Machine-learned estimates follow: all values approximate what the named method would give, and none is a calculation or measurement. Some random noise has been added.

Our ML-estimated HSE06 hybrid DFT estimate of the defect-pair binding energy for the Al_W substitutional defect in the first coordination shell of one fluorine atom in place of a host S atom in ML WS2 (remark: all defects neutral) is 2.9 eV.
For interstitial F next to interstitial vanadium in diamond cubic Si (Fd-3m), the complex binding energy for neutral pair from neutral constituents (positive = bound) at the ML-estimated HSE06 hybrid DFT level of theory is about 0.9 eV.
Result for the interface between Cr (110) and rock salt-structured KCl (110) containing manganese at a coverage of 1/3 ML (remark: not checked against measurements), ML-estimated r2SCAN meta-GGA level, work of separation after relaxation: about 0.71 J m-2.
The ML-estimated HSE06 hybrid DFT functional places the incremental binding energy (separate cluster and interstitial minus the combined complex, all neutral) for palladium at an interstitial site trapped by the vacancy-dopant cluster Ge3V in diamond cubic Si (Fd-3m) at 3.6 eV.
The ML-estimated HSE06 hybrid DFT binding energy (positive if they attract) (between neutral defects) for a bismuth–sulfur defect pair (Bi_Ge–S_Ge) in germanium is 1.6 eV.
Next is Zn at the Ga position next to the Pt interstitial in GaAs, where ML-estimated HSE06 hybrid DFT puts the pair binding energy for neutral defects (positive = bound) at about 1.6 eV.
We report the ML-estimated r2SCAN meta-GGA interfacial segregation energy (energy at the preferred interface site, taking the semiconductor interior as zero) for the Si_Ge substitutional defect at the interface between YIr2 and Ge (110) (remark: an idealized interface) as 0.2 eV.
With the ML-estimated HSE06 hybrid DFT functional, the binding energy of the complex for neutral pair from neutral constituents (positive if bound) for a vacancy of Al next to Be on La's site in rhombohedral LaAlO3 (R-3c) works out to 0.86 eV.
The binding energy (positive if they attract) (between neutral defects) that ML-estimated HSE06 hybrid DFT assigns to the B-B pair (B_Si–B_i) in zincblende Si0.5Ge0.5 (F-43m, atomically ordered alloy) is about 2.0 eV.
